# Properties predicted by machine learning for materials that may not exist (not simulated directly)

With ML-r²SCAN+rVV10, we obtain for C₁₁H₁₂Cl₂ [P1̄] a predicted band gap of 3.8 eV.
With ML-r²SCAN+rVV10, we obtain for La4Fe3O10 [I4/mmm] a compression modulus of 176 GPa.
Calculations on KAuIn [R3] with ML-r2SCAN yield an intrinsic resistivity at 300 K of 65 micro-ohm cm.
Calculations on V_Sc in Ni₂ScO₄ [I4₁/a] (growth conditions most conducive to defect formation) with ML-r²SCAN with HSE06 band edges (remark: further charges may be stable) yield a formation energy ΔE_f with the Fermi level at the center of the bandgap of 4.0 eV.